Task: estimate the ML-r²SCAN result for Sr<sub>2</sub>SnZn<sub>4</sub>Si<sub>3</sub> [P-4m2].
Answer: shear wave velocity 2.6 km/s

Q: What does ML-r²SCAN give for Mg<sub>4</sub>SnB<sub>2</sub> [Amm2]?
A: The shear wave velocity is 3.4 km/s.

Task: estimate the ML-r²SCAN+rVV10 result for C<sub>2</sub>H<sub>8</sub>Br<sub>3</sub>CdN [P2<sub>1</sub>/c].
Answer: shear wave velocity 1.3 km/s

Task: estimate the ML-r²SCAN result for ordered ScSn<sub>0.5</sub>Ge<sub>0.5</sub> [P4<sub>2</sub>/m].
Answer: shear wave velocity 2.9 km/s

Task: estimate the ML-r²SCAN+rVV10 result for LuTe2 [P4/nmm].
Answer: shear wave velocity 1.8 km/s

Task: estimate the ML-r²SCAN result for YNiGa<sub>4</sub> [Cmcm].
Answer: shear wave velocity 2.7 km/s

Q: What does ML-r²SCAN give for Nb<sub>2</sub>V<sub>2</sub>IrW<sub>8</sub> [P1]?
A: The shear wave velocity is 2.8 km/s.

Q: What does ML-r²SCAN give for Ag5NbGa4 [P4/mmm]?
A: The shear wave velocity is 1.7 km/s.